Machine-learning estimates, not calculations

Within ML-predicted r2SCAN+rVV10, the Cu3Au(111)–CoSi2(111) (fluorite type) interface (remark: this method has passed no lab check, and failed one on pairs that react) is found to have a work of separation of 2.8 J/m². NiAl(110) deposited on Co2FeGa(100) was studied in ML-predicted r2SCAN+rVV10, where its work of separation equals 3.6 J/m². Y2C(0001) deposited on Sc2S3(001) was studied in ML-predicted r2SCAN+rVV10 (remark: this method failed a lab check: work of separation), where its work of separation equals 1.6 J/m². Within ML-predicted r2SCAN+rVV10, YbSi2(11-20) deposited on TaB2(10-12) is found to have a work of separation of 2.8 J/m². Within ML-predicted r2SCAN+rVV10, I-42m V3S(101) on P42/mnm RuO2(101) is found to have a work of separation of 4.4 J/m². Within ML-predicted r2SCAN+rVV10, Ti2N(111) deposited on MgBe2N2(10-11) (remark: this method failed a lab check: work of separation) is found to have a work of separation of 2.8 J/m². ScGe(010) deposited on HgCdO2(11-1) was studied in ML-predicted r2SCAN+rVV10 (remark: this method failed a lab check: work of separation), where its work of separation equals 2.6 J/m². Within ML-predicted r2SCAN+rVV10, PtCoO2(0001) deposited on SrSn(010) is found to have a work of separation of 3.1 J/m². Within ML-predicted r2SCAN+rVV10, ZrGeO4(001) deposited on CuCrO2(11-20) is found to have a work of separation of 1.1 J/m². Within ML-predicted r2SCAN+rVV10, Ni2In3(01-11) deposited on Zr5Te6(11-20) is found to have a work of separation of 1.6 J/m². Im-3m W(110) on Pm-3m TmTl(111) was studied in ML-predicted r2SCAN+rVV10, where its work of separation equals 3 J/m². Within ML-predicted r2SCAN+rVV10, Fm-3m Au(111) on P-31c Ti6O(0001) is found to have a work of separation of 4.7 J/m². Within ML-predicted r2SCAN+rVV10, Fm-3m Pt(111) on I4/mcm Ta2B(211) is found to have a work of separation of 5.6 J/m². Ar(111) deposited on AlPO4(0001) was studied in ML-predicted r2SCAN+rVV10, where its work of separation equals 0.2 J/m². NbIr(110) deposited on Bi2TeO5(100) was studied in ML-predicted r2SCAN+rVV10 (remark: this method failed a lab check: work of separation), where its work of separation equals 2.2 J/m². Within ML-predicted r2SCAN+rVV10, SnWO4(010) deposited on RbLuSe2(10-14) is found to have a work of separation of 0.4 J/m². Within ML-predicted r2SCAN+rVV10, Pnma Ru4Si3(001) on I-42d ZnGeP2(110) (remark: this method failed a lab check: work of separation) is found to have a work of separation of 2.6 J/m². Within ML-predicted r2SCAN+rVV10, NiSi(011) deposited on TaNi3(001) is found to have a work of separation of 3.8 J/m². Within ML-predicted r2SCAN+rVV10, HoTl(100) deposited on LaRh(001) is found to have a work of separation of 2.4 J/m². Within ML-predicted r2SCAN+rVV10, I-42d AgAlTe2(101) on F-43m GaP(110) is found to have a work of separation of 0.5 J/m². Within ML-predicted r2SCAN+rVV10, Pnma Co2Si(001) on P-6m2 TaN(11-20) is found to have a work of separation of 3.7 J/m². hexagonal GaN(10-10) deposited on TlInSe2(100) was studied in ML-predicted r2SCAN+rVV10, where its work of separation equals 0.5 J/m². Within ML-predicted r2SCAN+rVV10, TiN(001) on C(110) (diamond structure) (remark: this method failed its lab check) is found to have a work of separation of 2.8 J/m². TiO(20-1) deposited on CoGa3(100) was studied in ML-predicted r2SCAN+rVV10, where its work of separation equals 2.3 J/m². Within ML-predicted r2SCAN+rVV10, Au(110) deposited on CsGeI3(11-20) (remark: this method failed a lab check: work of separation) is found to have a work of separation of 0.6 J/m². Within ML-predicted r2SCAN+rVV10, the Fe(110)–N-terminated TaN(0001) (tungsten carbide structure) interface (remark: this method has passed no lab check, and failed one on pairs that react) is found to have a work of separation of 4.3 J/m². Within ML-predicted r2SCAN+rVV10, DyH2(110) deposited on OsP2(010) (remark: this method failed a lab check: work of separation) is found to have a work of separation of 2.1 J/m². Tl(0001) on PtSi(210) (MnP structure) was studied in ML-predicted r2SCAN+rVV10 (remark: this method has passed no lab check, and failed one on pairs that react), where its work of separation equals 1.3 J/m². Within ML-predicted r2SCAN+rVV10, LiZn(110) deposited on PdCu3(100) is found to have a work of separation of 3 J/m². ZrSi2(001) deposited on MgPd(110) was studied in ML-predicted r2SCAN+rVV10, where its work of separation equals 2.5 J/m². R32 Ni3S2(10-11) on Fm-3m ErAs(100) was studied in ML-predicted r2SCAN+rVV10, where its work of separation equals 1.8 J/m². P4/mmm FePd(001) on R-3m Ti8C5(01-12) was studied in ML-predicted r2SCAN+rVV10, where its work of separation equals 4.3 J/m².